two-layer CoC2N2Te2 by ML-r2SCAN+rVV10 (remark: this method failed a lab check) → interfacial work of separation 0.247 J m⁻²
C10H14N4S2 in P21/c by ML-r2SCAN and r2SCAN+rVV10 → static dielectric constant κ 4.11